These calculated values have been blurred a little, so none is exact

{"formula": "tin dioxide", "sg": "P42/mnm, #136", "case": "bromine interstitial migration, rutile, q=+1", "xc": "approximate DFT (r2SCAN)", "ΔE_m ([0 0 1] direction) [eV]": 0.11}